LaGa3Ni9Sb3 (Im-3m) was studied in ML-r2SCAN+rVV10, where its DOS at E_F with SOC equals 0.48 per eV per atom. Within ML-r²SCAN, ZnScGaSeS3 (P1) is found to have a polaron-renormalized hole effective mass of 1.1 m_e. Within ML-r²SCAN, Hf3Pt2Zn (P4/mmm) is found to have a Ranganathan–Ostoja-Starzewski anisotropy index of 1.5. Sc3SiTe2 (C2/m) was studied in ML-r2SCAN+rVV10, where its solar absorptance of an opaque sample equals 60 %.